Values estimated by a neural network for materials that may not exist:

Calculations on ordered Zn$_{1.8}$Cd$_{1.2}$Sb$_2$ (P$\bar{4}$2$_1$m) with ML-DFT-r2SCAN yield a shear modulus G of 24.7 GPa.

With ML-DFT-r2SCAN, we obtain for Pt$_{16}$UBa$_7$S$_{32}$ (P2$_1$) a shear modulus G of 24.3 GPa.

With ML-r²SCAN+U, we obtain for VTiO$_4$ (C2/m) a shear modulus G of 67 GPa.

Calculations on Y$_3$Gd$_4$LaO$_8$S$_2$F$_4$ (P4mm) with ML-DFT-r2SCAN yield a shear modulus G of 59 GPa.

With ML-DFT-r2SCAN, we obtain for Ca5Bi3Ru3W3O16 (Amm2) a shear modulus G of 56 GPa.

Calculations on Ti$_2$Ge$_4$Pd$_3$Pb$_6$ (P$\bar{3}$m1) with ML-DFT-r2SCAN yield a shear modulus G of 19.9 GPa.

With ML-DFT-r2SCAN, we obtain for Ba$_6$As$_3$O (Cmc2$_1$) a shear modulus G of 9.0 GPa.

Calculations on NiErN (P$\bar{6}$2m) with ML-DFT-r2SCAN yield a shear modulus G of 89 GPa.

With ML-DFT-r2SCAN, we obtain for CoRh2Pt2 (Immm) a shear modulus G of 111 GPa.

Calculations on Hf$_5$Se$_4$ (Cmce) with ML-DFT-r2SCAN yield a shear modulus G of 50 GPa.

With ML-DFT-r2SCAN, we obtain for Ir$_4$Ni$_8$La$_9$ (Pmm2) a shear modulus G of 20.2 GPa.

Calculations on AlMgFe$_2$ (Cm) with ML-DFT-r2SCAN yield a shear modulus G of 52 GPa.

With ML-DFT-r2SCAN, we obtain for OsSr$_3$LiO$_6$ (R$\bar{3}$c) a shear modulus G of 55 GPa.

With ML-DFT-r2SCAN, we obtain for Ir$_2$Os$_4$Hf$_3$Ca$_3$ (Pmm2) a shear modulus G of 63 GPa.

With ML-r²SCAN+rVV10, we obtain for Zn3InSn6Bi4 (Pnnm) a shear modulus G of 16.4 GPa.

Calculations on Ti$_3$Zr$_2$Hf$_2$ (C2/m) with ML-DFT-r2SCAN yield a shear modulus G of 46.8 GPa.